Predictions of a model fitted to DFT for known or invented materials (not first-principles results).

ML-DFT-r2SCAN gives Ni4As3P9O36 (space group Pbcm) (remark: without LO-TO splitting) a highest Γ-point phonon frequency of 1303 1/cm. ML-r2SCAN+rVV10 predicts that Rb<sub>8</sub>U<sub>2</sub>Te<sub>3</sub>W<sub>3</sub>S<sub>13</sub> (space group No. 25) (remark: without LO-TO splitting) has a highest Γ-point phonon frequency of 465 1/cm. ML-r2SCAN+rVV10 gives Ge<sub>2</sub>Ti<sub>3</sub>O<sub>8</sub> (space group No. 12) (remark: without LO-TO splitting) a highest Γ-point phonon frequency of 723 1/cm. ML-r2SCAN0 gives HfRa<sub>2</sub>O<sub>4</sub> (space group No. 142) (remark: without LO-TO splitting) a highest Γ-point phonon frequency of 629 1/cm. ML-DFT-r2SCAN predicts that AlB<sub>3</sub>O<sub>6</sub> (aluminium metaborate) (space group No. 176) (remark: without LO-TO splitting) has a highest Γ-point phonon frequency of 1538 1/cm. ML-r2SCANh predicts that Zr<sub>6</sub>K<sub>2</sub>O<sub>13</sub> (space group No. 12) (remark: without LO-TO splitting) has a highest Γ-point phonon frequency of 846 1/cm. ML-DFT-r2SCAN predicts that ZnCr2O2Te2 (space group F-43m) (remark: without LO-TO splitting) has a highest Γ-point phonon frequency of 497 1/cm. ML-DFT-r2SCAN gives AuUSi (space group No. 186) (remark: without LO-TO splitting) a highest Γ-point phonon frequency of 293 1/cm. ML-DFT-r2SCAN gives HgFeP<sub>2</sub>O<sub>7</sub> (space group No. 166) (remark: without LO-TO splitting) a highest Γ-point phonon frequency of 1187 1/cm. ML-DFT-r2SCAN predicts that Ti<sub>2</sub>CaHgO<sub>6</sub> (space group No. 26) (remark: without LO-TO splitting) has a highest Γ-point phonon frequency of 807 1/cm. ML-r2SCAN+U gives orthorhombic AlTiO4 (space group Cmmm) (remark: without LO-TO splitting) a highest Γ-point phonon frequency of 830 1/cm. ML-DFT-r2SCAN predicts that Mo<sub>2</sub>LaNaO<sub>8</sub> (space group No. 82) (remark: without LO-TO splitting) has a highest Γ-point phonon frequency of 909 1/cm.